Estimates, from a fitted model

# ML-estimated melting temperature [K]
KTcSe4 862
K3PrBr6 914
ErP2 1714
BeGeAs2 1392
TaRh2 2083
Te3S 651
Y4Tl2O9 2051
Rb3SmBr6 [Fm-3m, No. 225] 1016
Li2CuCl4 648
GaBiCl6 492
K3LaCl6 939
Hf4ZrC5 3903
Dy0.998Nd0.002 1680
Mg0.62Tm0.001Se1.379O4 812
Sr2YInSe5 [Cmc21] 1448
Yb2Hf2O7 [Fd-3m, No. 227] 2599
LaCd0.693Zn0.007Sb2 [P4/nmm, No. 129] 1439
Yb2V16In2Rh2Pb 1575
PbCu 733
AlGaHgTe4 1045
Ta2H5 1094
Fe3H 1282
Sc5Cl24 463
AsCl3O 288
Na8EuP4S15 968
Br6Na3Tb 854
SrFe2 1184
Ca2Ga 1049
MnTeMoO6 1045
Zn2Er3 1211
Rb3Ca3DyI12 862
La2Zr2S7 1764